Crystal  Symmetry  Functional  (e31,f²/ε)_max [GPa]
ZnCoIn4S8  Cm, no. 8  ML-r2SCAN+rVV10 and PBEsol+U  0.42
Sc6Te2Se2S5  P3, no. 143  ML-r2SCAN  0.43
FrRbRaSrBi2  Pmc2_1, no. 26  ML-r2SCAN  0.25
SrCoSO  I-42m, no. 121  ML-r2SCAN and HSE06  0.95